# Neural-network predictions for possibly hypothetical materials (not first-principles results)

Formula, Method, Remark, Formation energy [eV/atom]
a-Ta0.5Sc0.38Al0.12O2, ML-r²SCAN+rVV10, a learned potential made the glass, -3.33